Estimates from a network trained on simulations (not first-principles results)

ML-r2SCAN+U run on Mn₃Ta₂Sn(PO₄)₆ [#1] finished: minimum phonon thermal conductivity = 1.30 W/(m·K)
ML-r2SCANh run on SrZnWO₅ [#15] finished: predicted energy gap including spin-orbit interaction = 3.79 eV
ML-r²SCAN run on BaCa3Pb4O12 [Im-3], at 300 K finished: 100 × τ_4ph⁻¹/τ_total⁻¹ for heat-carrying modes = 12.1
ML-r²SCAN run on Tm₂MgAl₈ [#123] finished: imaginary part of the interband dielectric function at 0.5 eV = 70
ML-r2SCAN+U shifted to the HSE06 gap run on VSn₂Bi₂NO₁₂ [#6] finished: photon energy at which the direct absorption coefficient reaches 10 μm⁻¹ = 4.08 eV
ML-r2SCAN+U shifted to the HSE06 gap run on HfNi₂PbO₆ [#55] finished: n_c(589 nm) = 2.37
ML-HSE06 + spin-orbit coupling run on AlP₀.₁₈₇₅As₀.₈₁₂₅/Zn₀.₅₆₂₅Mg₀.₄₃₇₅S₀.₂₅Se₀.₇₅ heterojunction, strained to GaP (001) finished: predicted bandgap of the first layer = 1.69 eV
ML-r2SCAN+rVV10 run on CuAl5S8 [F-43m] finished: vibrational free energy at 100 K = 49.8 meV per atom
ML-r²SCAN run on CaRu₄Co₂ [#65] finished: lowest volume plasmon energy E_p = 10.6 eV
ML-r²SCAN run on LiPt2(PO4)3 [R-3] finished: first-moment Debye temperature = 961 K
ML-r²SCAN run on SmZr₂Zn₆Bi₅Rh₁₀ [#119] finished: DOS at the Fermi level = 0.380 per eV per atom
ML-r²SCAN run on Y₃Fe₂Si₂ [#160] finished: spin polarization of the current = 22 %
ML-r²SCAN run on Y3Ni2Au3 [P-62m] finished: R at λ = 650 nm = 55.7 %
ML-r²SCAN run on Sr₂CeHfO₆ [#14] finished: calculated density = 6.65 g/cc
ML-r²SCAN run on Rh₄Cu [#166] finished: solar absorptance at zero transmittance = 18.2 %
ML-r²SCAN run on Ti3Nb2Te8 [Immm] finished: predicted energy gap including spin-orbit interaction = 0.00 eV